Properties predicted by machine learning for possibly hypothetical materials:

Q: What does ML-HSE give for the (100) surface of lanthanum aluminate in Pm-3m (from the bulk band edges)?
A: The ionisation energy is 5.4 eV.

Q: What does ML-r²SCAN give for WNiCu2 in Pmmn?
A: The shear elastic modulus is 81 GPa.

Task: estimate the ML-r²SCAN result for Ba3MgTe2S3 in Amm2.
Answer: clamped-ion permittivity ε_∞ computed with the r2SCAN functional 5.9

Q: What does ML-r²SCAN give for SrAgPd2 in R3m?
A: The plasma energy is 4.4 eV.

Task: estimate the ML-r²SCAN result for Ag2HgSiO4 in P-31m.
Answer: E_form -1.2 eV per atom

Q: What does ML-r2SCAN+rVV10 give for LaBe2B3O8 in P1?
A: The m_h is 5 m_e.

Task: estimate the ML-r2SCAN with HSE06 band edges result for Cl on O's site in AgCu3O2 in R-3m (remark: further charges may be stable).
Answer: (+/0) CTL above the VBM 1.2 eV

Task: estimate the ML model of the study of adsorption in HSE06 (starting from r2SCAN's structures) result for the (112) surface of PrCu2Te2 in I4/mmm.
Answer: adsorption energy E_ads of HCOO calculated with the HSE06 hybrid functional -2.0 eV

Q: What does ML-r2SCAN+rVV10 give for two-layer CuTe2I (remark: this method failed a lab check)?
A: The interfacial work of separation is 0.30 J/m2.

Q: What does ML-HSE give for Ca3LaGe2Mo2O12 in P-1?
A: The predicted energy gap is 1.2 eV.

Task: estimate the ML-r2SCAN with hybrid band edges result for the a-Ge0.7Zr0.3O2/InSb interface (remark: a learned potential made the glass; this method failed a lab check).
Answer: conduction-edge offset (Ge0.7Zr0.3O2 relative to InSb) 2.5 eV

Task: estimate the ML-r²SCAN result for the (130) surface of Hf2Ti3GeO12 in Cmm2.
Answer: E_surf 1.2 J/m2

Q: What does ML-r²SCAN give for a V_N⁰ center in Li3UN3 in Pm-3m (N-rich limit)?
A: The energy of formation is 2.4 eV.

Q: What does ML-r²SCAN give for BaLaTiN3 in R-3m (at 300 kelvin)?
A: The κ_L (isotopically pure) is 4 W m-1 K-1.

Q: What does ML-r2SCAN+U give for LiMnInO4 in Imma (remark: without LO-TO splitting)?
A: The maximum zone-center phonon frequency (no LO-TO splitting) is 672 cm⁻¹.

Q: What does ML-RPBE give for the (100) surface of ZrV8Co7Se8 in P213?
A: The RPBE ΔE_ads(*N) is -1.0 eV.

Q: What does ML-r2SCAN+rVV10 with HSE06 band edges give for the Ba(110)/PbF2(110) interface?
A: The Schottky barrier Φ_n is 1.3 eV.

Q: What does ML-r²SCAN give for La7Ag5In6Ge3 in P-6?
A: The E_form is -0.6 eV per atom.

Q: What does ML-r2SCAN+rVV10 give for Ca3NpRu3Cl21 in C2/m (remark: without LO-TO splitting)?
A: The maximum zone-center phonon frequency (no LO-TO splitting) is 377 cm⁻¹.

Q: What does ML-r²SCAN give for Ti3Pd4Zr2 in P-3m1?
A: The E_form is -0.5 eV per atom.

Task: estimate the ML-r2SCAN+rVV10 with HSE06 band edges result for interstitial Te in Be2TeSe in R3m (remark: further charges may be stable).
Answer: (+/0) CTL above the VBM 0.4 eV

Task: estimate the ML-r2SCAN+rVV10 result for Fm-3m NaCl(100) on I-42d ZnGeP2(101) (remark: this method failed a lab check).
Answer: separation work 0.2 J/m2

Q: What does ML-r²SCAN give for LaNiPdGa in R3m?
A: The predicted energy gap is 0.0 eV.

Q: What does ML-r²SCAN give for LaHf2Ta9 in R-3m?
A: The E_form is 0.1 eV per atom.

Task: estimate the ML-HSE result for the (111) surface of GeSiS3 in P21/c (from the bulk band edges).
Answer: ionisation energy 6.3 eV

Task: estimate the ML model of a dielectric-dependent hybrid + spin-orbit coupling result for K0.5Na0.5TaO3/SrZrO3 on SrZr0.5Ti0.5O3(001) (remark: this method failed a lab check).
Answer: band offset VBM(K0.5Na0.5TaO3) − VBM(SrZrO3) 0.4 eV

Task: estimate the ML-r2SCAN+rVV10 result for Ca2LaAg5Se6 in C2/m.
Answer: isotropic average of the lattice thermal conductivity tensor at room temperature without isotopic disorder (phonon Boltzmann equation, r2SCAN meta-GGA) 0.5 W m-1 K-1

Q: What does ML-r2SCAN+rVV10 give for 1L Bi2Te3 contacted by TiSe2?
A: The unrelaxed separation energy per unit area is 0.3 J/m2.

Task: estimate the ML-r²SCAN result for the (120) surface of BaCrAg3BS6 in P-1.
Answer: ionisation energy 5.1 eV

Task: estimate the ML-r²SCAN result for AlOs on amorphous HfO2 (remark: a learned potential made the glass; this method failed a lab check).
Answer: effective metal work function 3.7 eV

Task: estimate the ML-r²SCAN result for an amorphous SiO2/HfO2 gate stack with 50% Ta–50% Sc oxide dipole layer (remark: a learned potential made the glass; this method failed a lab check; the HfO2 is largely crystalline).
Answer: threshold voltage shift -0.10 V

Q: What does ML-r2SCAN+rVV10 with HSE06 band edges give for 1L InSe contacted by Tl(0001) (remark: this method failed a lab check)?
A: The Schottky barrier Φ_n is 0.0 eV.